# A fitted model's guesses for possibly hypothetical materials (not first-principles results)

ML-r2SCAN predicts that KAlF$_4$ (P2$_1$/m) has an isotopically pure average lattice thermal conductivity at 300 K (r2SCAN, BTE) of 3.11 W/m·K.